## Ru$_3$Fe$_{10}$Ga$_5$ [C2/m, no. 12]
ML-r2SCAN results
E$_f$: -0.1 eV per atom

## Sr23ThHfW7O48 [P-1]
ML-r2SCANh results
E$_f$: -3.1 eV per atom

## Ni$_8$Ga$_3$Zn$_3$Ge$_5$ [R3m, no. 160]
ML-r2SCAN results
E$_f$: -0.3 eV per atom

## Sc2PuSe4 [Cmmm]
ML-r2SCAN+rVV10 results
E$_f$: -1.9 eV per atom

## Ga$_4$Ag$_2$Pd [C2/m, no. 12]
ML-r2SCAN results
E$_f$: -0.1 eV per atom

## Ba2TeSe [R3m]
ML-r2SCAN+rVV10 results
E$_f$: -2.2 eV per atom

## YFr$_3$F$_6$ [Fm$\bar{3}$m, no. 225]
ML-r2SCAN results
E$_f$: -3.5 eV per atom

## Mn$_3$CoMgO$_8$ [Pm, no. 6]
ML-r2SCAN+U results
E$_f$: -1.9 eV per atom

## HgIn2Cl2 [P21/m]
ML-r2SCAN+rVV10 results
E$_f$: -0.8 eV per atom

## Ga$_2$RaAs$_2$O$_7$ [R32, no. 155]
ML-r2SCAN results
E$_f$: -2.0 eV per atom

## Nb$_3$Sr$_2$RbO$_{10}$ [P4/mbm, no. 127]
ML-r2SCAN results
E$_f$: -3.1 eV per atom

## ordered Ba$_{0.5}$Ca$_{0.5}$Mn$_{4}$Cu$_{3}$O$_{12}$ [#99]
ML-r2SCAN+U results
E$_f$: -1.7 eV per atom